1L-ZrS$_2$ contacted by AuAl$_2$ (111) by ML-r2SCAN+rVV10 with HSE06 band edges (remark: this method failed a lab check) → φ$_{Bn}$ 0.36 eV
Zn3(PO4)2 (P-1) by ML-r2SCAN → static dielectric constant ε$_0$ 8.1
NbSiO$_3$ (C2/c) by ML-r2SCAN+U → effective mass of electrons 2.9 m_0
1L-PdS$_2$ contacted by Y (0001) by ML-r2SCAN+rVV10 → energy per unit area to separate the interface into unrelaxed slabs 6.06 J/m2